Estimated by a model fitted to DFT

film of Ir3Si4(100) on ilmenite-type CaSnO3(01-12) | surrogate r2SCAN+rVV10 (remark: this method failed a lab check: work of separation) | work of interfacial separation 2.36 J m⁻²
film of ZrRu(111) on β-W(111) | surrogate r2SCAN+rVV10 | work of interfacial separation 5.37 J m⁻²
film of Sn(101) on ScNi2(100) | surrogate r2SCAN+rVV10 | work of interfacial separation 2.87 J m⁻²
film of Cu2GeTe3(010) on SrCuAs(10-12) | surrogate r2SCAN+rVV10 (remark: this method failed a lab check: work of separation) | work of interfacial separation 1.1 J m⁻²
film of CoCr2O4(100) on Ba3TiS5(001) | surrogate r2SCAN+rVV10 | work of interfacial separation 1.96 J m⁻²
P21/c Pd7Se2(10-1) on Fd-3m LuIr2(100) | surrogate r2SCAN+rVV10 | work of interfacial separation 3.72 J m⁻²
film of Fe(100) on PtSe2(0001) | surrogate r2SCAN+rVV10 | work of interfacial separation 1.83 J m⁻²
film of Ta2AlC(0001) on TbNiSb(100) | surrogate r2SCAN+rVV10 (remark: this method failed a lab check: work of separation) | work of interfacial separation 3.22 J m⁻²
film of Sc3InN(110) on RuO2(110) | surrogate r2SCAN+rVV10 | work of interfacial separation 4.39 J m⁻²
film of SrPd2(111) on SrHg(110) | surrogate r2SCAN+rVV10 | work of interfacial separation 1.46 J m⁻²
film of TaS3(10-2) on Ni(100) | surrogate r2SCAN+rVV10 | work of interfacial separation 2.13 J m⁻²
film of NbO(110) on Fe3Al2Si4(010) | surrogate r2SCAN+rVV10 | work of interfacial separation 2.56 J m⁻²
film of Ga4GeO8(001) on TlF3(010) | surrogate r2SCAN+rVV10 | work of interfacial separation 1.28 J m⁻²
Pm-3m NbO(100) on Fm-3m NiO(100) | surrogate r2SCAN+rVV10 (remark: this method failed a lab check: work of separation) | work of interfacial separation 2.84 J m⁻²
I4/mcm W5Si3(110) on Pm-3n V3Sb(110) | surrogate r2SCAN+rVV10 | work of interfacial separation 5.67 J m⁻²
film of HgPo(100) on ZrN(100) | surrogate r2SCAN+rVV10 | work of interfacial separation 1.81 J m⁻²
film of Nb3Si2(111) on SnO2(101) | surrogate r2SCAN+rVV10 (remark: this method failed a lab check: work of separation) | work of interfacial separation 3.48 J m⁻²
film of Cr3Si(100) on DyNiSb(100) | surrogate r2SCAN+rVV10 (remark: this method failed a lab check: work of separation) | work of interfacial separation 3.29 J m⁻²
film of Na(111) on hexagonal NbN(10-11) | surrogate r2SCAN+rVV10 | work of interfacial separation 1.19 J m⁻²
Cmcm ZrSi2(010) on I4/mcm Co2B(101) | surrogate r2SCAN+rVV10 | work of interfacial separation 4.44 J m⁻²
film of RhSi(100) on SrSi6N8(100) | surrogate r2SCAN+rVV10 (remark: this method failed a lab check: work of separation) | work of interfacial separation 2.62 J m⁻²
film of SiTe2(10-10) on NiSb(0001) | surrogate r2SCAN+rVV10 | work of interfacial separation 2.39 J m⁻²
Pm-3n W(100) on P63/mmc Ta2GaC(0001) | surrogate r2SCAN+rVV10 | work of interfacial separation 5.82 J m⁻²
film of Cu6Sn5(100) on Ba3V2O8(01-12) | surrogate r2SCAN+rVV10 (remark: this method failed a lab check: work of separation) | work of interfacial separation 0.62 J m⁻²
Fm-3m TiN(100) on Fm-3m LaSe(100) | surrogate r2SCAN+rVV10 | work of interfacial separation 1.08 J m⁻²
film of MgO(100) on Sr3P4(100) | surrogate r2SCAN+rVV10 | work of interfacial separation 0.36 J m⁻²
Pm-3m BaSnO3(110) on Pnma Sb2Se3(101) | surrogate r2SCAN+rVV10 | work of interfacial separation 0.65 J m⁻²
film of V(100) on BaAg5(10-10) | surrogate r2SCAN+rVV10 | work of interfacial separation 2.52 J m⁻²
Fd-3m Si(111) on P4/nmm BiOBr(001) | surrogate r2SCAN+rVV10 | work of interfacial separation 0.43 J m⁻²
I4/mcm Hf2Si(211) on Fm-3m Ag(110) | surrogate r2SCAN+rVV10 | work of interfacial separation 2.49 J m⁻²
film of monoclinic Ga2O3(100) on ZnCl2(010) | surrogate r2SCAN+rVV10 | work of interfacial separation 0.62 J m⁻²
Cmcm HfTe5(010) on Cmcm Nb2B3(010) | surrogate r2SCAN+rVV10 | work of interfacial separation 1.68 J m⁻²